{"formula": "rhombohedral ZnGaAsTe", "sg": "R3m", "xc": "ML-r2SCAN", "13 component of the elastic stiffness tensor in Voigt notation [GPa]": 30}
{"formula": "Mg2AsPO7", "sg": "P21", "case": "neutral Mg vacancy, Mg-rich", "xc": "ML-r2SCAN", "ΔM_net [Bohr magnetons]": 1.74}